Surrogate-model predictions

TlBiTe2(0001) (R-3m) covered by Co2MnGa(111) (Fm-3m); estimated r2SCAN+rVV10 (remark: this method failed a lab check: work of separation); work of separation (WoS) 1.31 J m-2
AlO2H(100) (Pnma) covered by GeTe(100) (Fm-3m); estimated r2SCAN+rVV10; work of separation (WoS) 0.32 J m-2